Calculated results with some random noise added

According to approximate HSE06, a C vacancy beside F at a C site in 4H-SiC has a binding energy associated with F_C(+1) + v_C(-1) → F_C–v_C(0) of 2.15 eV. At the approximate HSE06 level, a nearest-neighbor pair of interstitial F and a C_O substitution in monoclinic HfO2 (remark: C_O–F_i(+4) can rearrange into a lower defect; C_O–F_i can rearrange into a lower defect; F_i can rearrange into a lower defect) shows a binding energy of the +4 complex of 3.07 eV. At the approximate HSE06 level, substitutional Zn on the Ga site with the F_i defect as its nearest neighbour in wurtzite GaN (remark: Zn_Ga–F_i(+1) can rearrange into a lower defect; Zn_Ga–F_i can rearrange into a lower defect; F_i can rearrange into a lower defect) shows a binding energy of the pair in charge state +1 of 0.13 eV. At the approximate HSE06 level, one Si atom in an interstitial position immediately neighbouring the Te-on-Si substitution in c-Si (remark: the host may rearrange around Te_Si–Si_i(0)) shows a binding energy of the neutral pair of 2.02 eV. According to approximate HSE06, C on Si's site next to Zr on Si's site in alpha-quartz SiO2 [P3221] has a binding energy (attraction positive) for C_Si(0) + Zr_Si(0) → C_Si–Zr_Si(0) of 0.43 eV. According to approximate HSE06, Zn substituting for Ga beside substitutional Li on the Ga sublattice in beta-Ga2O3 has a binding energy of the neutral pair of 1.07 eV.